Machine-learning estimates, not calculations

We ran surrogate r²SCAN on Mn migration by the interstitial mechanism in MgO in Fm-3m (rock-salt, charge +3) and found that its migration barrier is 0.96 eV.
When the Cu_i-O_i associate in alpha-Al2O3 is calculated with ML-predicted HSE06 (remark: shallow levels aren't counted), the E(0/−1) - E_VBM is 4 eV.
When V_C-mediated Co_C diffusion in 4H-SiC (q = +2) is calculated with ML-estimated r²SCAN, the migration barrier is 4.49 eV.
We ran ML-HSE06 on the P_N-Sr_Ga associate in GaN (remark: shallow levels aren't counted) and found that its E(+1/0) - E_VBM is 0.79 eV.
When the C_Al-Si_Al associate in AlN is calculated with ML-estimated HSE06 (remark: shallow levels aren't counted), the E_CBM - E(0/−1) is 1.08 eV.
When the Cu_Hf-Si_Hf associate in ferroelectric orthorhombic HfO2 is calculated with surrogate HSE06 (remark: shallow levels aren't counted), the E(0/−1) - E_VBM is 1.1 eV.
We ran ML-predicted HSE06 on Ge on Zr's site next to W on Zr's site in monoclinic ZrO2 in P21/c and found that its complex binding energy for EF = Ev + Eg/2 (isolated defects minus complex) is 0.47 eV.
We ran ML-predicted HSE06 on the Fe_i-O_i associate in A-La2O3 and found that its complex binding energy for neutral pair from neutral constituents (isolated defects minus complex) is 2.52 eV.
When the As_Ge-Mg_Si associate in zinc blende Si0.5Ge0.5 (an ordered alloy) is calculated with surrogate HSE06, the complex binding energy for neutral pair from neutral constituents (isolated defects minus complex) is 1.95 eV.
We ran surrogate HSE06 on the Mg_Zn-Mg_Zn associate in ZnSe and found that its complex binding energy for EF = Ev + Eg/2 (isolated defects minus complex) is 0.06 eV.
When the Be_Hf-Si_Hf associate in ordered Hf0.5Zr0.5O2 in Pc (an ordered alloy) is calculated with surrogate HSE06 (remark: shallow levels aren't counted), the E(+2/+1) - E_VBM is 0.59 eV.
When the Se_P-Zn_Ga associate in GaP is calculated with estimated HSE06, the complex binding energy for n-type limit, EF = Ec (isolated defects minus complex) is 0.59 eV.
We ran ML-predicted HSE06 on the Au_Si-Co_i associate in Si and found that its complex binding energy for (Au_Si–Co_i)• formed from Au_Si× + Co_i• (isolated defects minus complex) is 0.65 eV.
We ran estimated r²SCAN on Mo migration by the interstitial mechanism in Ga2O3 in C2/m (β-phase, charge +3) and found that its migration barrier is 1.35 eV.
We ran ML-estimated HSE06 on the V_O-Cu_i associate in quartz (SiO2) in P3221 and found that its complex binding energy for (V_O–Cu_i)•••• formed from V_O•• + Cu_i•• (isolated defects minus complex) is -2.41 eV.
When the In_Ti-N_i associate in rutile (TiO2) is calculated with surrogate HSE06 (remark: shallow levels aren't counted), the E(+3/+2) - E_VBM is 0.51 eV.